Properties predicted by machine learning for real and hypothetical materials

formula, theory, remark, result
rhombohedral SmSI(0001)/cubic C(100) heterojunction, ML-r²SCAN+rVV10 with HSE06 band edges, 4f levels left out, valence band offset ΔEv (positive if lower in C) -0.06 eV
orthorhombic Zn2PN3(100)/cubic PbTe(110) heterojunction, ML-r²SCAN+rVV10 with HSE06 band edges, -, valence band offset ΔEv (positive if lower in PbTe) -1.09 eV
trigonal La2O2S(01-11)/trigonal CaMg2Bi2(0001) heterojunction, ML-r²SCAN+rVV10 with HSE06 band edges, -, valence band offset ΔEv (positive if lower in CaMg2Bi2) -3.38 eV
SiO2(110) (I-42d)/cubic HoNiSb(100) heterojunction, ML-r²SCAN+rVV10 with HSE06 band edges, 4f levels left out, valence band offset ΔEv (positive if lower in HoNiSb) -5.12 eV
hexagonal MoS2(0001)/monoclinic Ga2O3(100) heterojunction, ML-r²SCAN+rVV10 with HSE06 band edges, -, valence band offset ΔEv (positive if lower in Ga2O3) 2.34 eV
"orthorhombic BaMgF4(010)/cubic GaAs(100) heterojunction, coincidence cell 2", ML-r²SCAN+rVV10 with HSE06 band edges, -, valence band offset ΔEv (positive if lower in GaAs) -6.23 eV
cubic Mg3P2(100)/monoclinic ZrS3(001) heterojunction, ML-r²SCAN+rVV10 with HSE06 band edges, -, valence band offset ΔEv (positive if lower in ZrS3) 0.90 eV
Pnma CaZrO3(010) on P21/c TaON(111), ML-r²SCAN+rVV10 with HSE06 band edges, -, valence band offset ΔEv (positive if lower in TaON) -1.01 eV
orthorhombic RuSb2(110)/tetragonal CaHI(001) heterojunction, ML-r²SCAN+rVV10 with HSE06 band edges, -, valence band offset ΔEv (positive if lower in CaHI) 1.82 eV
monoclinic Ca3WO6(010)/orthorhombic PbZrO3(100) heterojunction, ML-r²SCAN+rVV10 with HSE06 band edges, -, valence band offset ΔEv (positive if lower in PbZrO3) -1.93 eV
monoclinic In2Ge2O7(010)/cubic BaSnO3(100) heterojunction, ML-r²SCAN+rVV10 with HSE06 band edges, -, valence band offset ΔEv (positive if lower in BaSnO3) -0.86 eV
tetragonal Si3Ge(112) [diamond structure (110)]/trigonal BaMg2As2(0001) heterojunction, ML-r²SCAN+rVV10 with HSE06 band edges, -, valence band offset ΔEv (positive if lower in BaMg2As2) 0.65 eV
cubic Rb2Se(110)/cubic PbSe(100) heterojunction, ML-r²SCAN+rVV10 with HSE06 band edges, -, valence band offset ΔEv (positive if lower in PbSe) -1.10 eV
Fm-3m CdF2(111) on Pnma YScO3(100), ML-r²SCAN+rVV10 with HSE06 band edges, -, valence band offset ΔEv (positive if lower in YScO3) -2.30 eV
trigonal Nd2O2Se(0001)/cubic K2O(110) heterojunction, ML-r²SCAN+rVV10 with HSE06 band edges, 4f levels left out, valence band offset ΔEv (positive if lower in K2O) 0.71 eV
"trigonal MgO2H2(0001)/tetragonal AgInS2(110) heterojunction, coincidence cell 2", ML-r²SCAN+rVV10 with HSE06 band edges, -, valence band offset ΔEv (positive if lower in AgInS2) 0.02 eV
"orthorhombic FeP2(101)/cubic CdS(110) heterojunction, coincidence cell 2", ML-r²SCAN+rVV10 with HSE06 band edges, -, valence band offset ΔEv (positive if lower in CdS) 1.01 eV
orthorhombic YScO3(001)/monoclinic LaNbO4(110) heterojunction, ML-r²SCAN+rVV10 with HSE06 band edges, -, valence band offset ΔEv (positive if lower in LaNbO4) 0.59 eV
cubic KCl(100)/cubic CrN(100) heterojunction, ML-r²SCAN+rVV10 with HSE06 band edges, -, valence band offset ΔEv (positive if lower in CrN) -3.64 eV
P21212 As2SO6(001) on P4/n SrBr2(110), ML-r²SCAN+rVV10 with HSE06 band edges, -, valence band offset ΔEv (positive if lower in SrBr2) -1.18 eV
R-3m SrZrN2(10-14) on R-3c Al2O3(01-12), ML-r²SCAN+rVV10 with HSE06 band edges, -, valence band offset ΔEv (positive if lower in Al2O3) 2.63 eV
cubic BN(100)/rhombohedral InF3(10-14) heterojunction, ML-r²SCAN+rVV10 with HSE06 band edges, -, valence band offset ΔEv (positive if lower in InF3) 3.89 eV
Fm-3m GeTe(100) on I4/mmm Ba2PbO4(001), ML-r²SCAN+rVV10 with HSE06 band edges, -, valence band offset ΔEv (positive if lower in Ba2PbO4) 2.71 eV
P-3m1 Hf2N2S(0001) on P63mc CdS(11-20), ML-r²SCAN+rVV10 with HSE06 band edges, -, valence band offset ΔEv (positive if lower in CdS) 0.59 eV